* rhombohedral LaAlO<sub>3</sub>(10-14)/tetragonal BaTiO<sub>3</sub>(100) junction: ML-r²SCAN+rVV10 (remark: this method failed a lab check) work of separation W<sub>sep</sub> 2.02 J/m2
* Pm-3m ScAl3(111) on F-43m BeTe(100), fit 2: ML-r²SCAN+rVV10 (remark: this method failed a lab check) work of separation W<sub>sep</sub> 1.10 J/m2
* Immm LiC(101) on Cmcm CaPtO3(110): ML-r²SCAN+rVV10 (remark: this method failed a lab check) work of separation W<sub>sep</sub> 1.90 J/m2
* 3C-Ag(100)/cubic ScPt(110) junction: ML-r²SCAN+rVV10 (remark: this method failed a lab check) work of separation W<sub>sep</sub> 2.20 J/m2
* rock-salt NbN(100)/hexagonal CdSe(0001)A junction: ML-r²SCAN+rVV10 (remark: this method failed a lab check) work of separation W<sub>sep</sub> 0.86 J/m2
* cubic LiBr(100)/tetragonal Ba<sub>2</sub>HfS<sub>4</sub>(001) junction: ML-r²SCAN+rVV10 (remark: this method failed a lab check) work of separation W<sub>sep</sub> 0.49 J/m2
* orthorhombic SrCaSn(001)/cubic BaSnO<sub>3</sub>(110) junction, coincidence cell 2: ML-r²SCAN+rVV10 (remark: this method failed a lab check) work of separation W<sub>sep</sub> 1.92 J/m2
* hexagonal Al<sub>5</sub>C<sub>3</sub>N(0001)/cubic AgBr(100) junction: ML-r²SCAN+rVV10 (remark: this method failed a lab check) work of separation W<sub>sep</sub> 0.68 J/m2
* tetragonal TlInSe<sub>2</sub>(100)/hexagonal CuI(10-10) junction: ML-r²SCAN+rVV10 (remark: this method failed a lab check) work of separation W<sub>sep</sub> 0.30 J/m2
* hexagonal MoN(10-10)/orthorhombic Ir<sub>2</sub>Si(100) junction, coincidence cell 2: ML-r²SCAN+rVV10 (remark: this method failed a lab check) work of separation W<sub>sep</sub> 4.04 J/m2
* tetragonal TaAs(001)/orthorhombic NiGe(011) junction, coincidence cell 2: ML-r²SCAN+rVV10 (remark: this method failed a lab check) work of separation W<sub>sep</sub> 3.69 J/m2
* skutterudite IrAs<sub>3</sub>(110)/t-ZrO<sub>2</sub>(100) junction: ML-r²SCAN+rVV10 (remark: this method failed a lab check) work of separation W<sub>sep</sub> 1.23 J/m2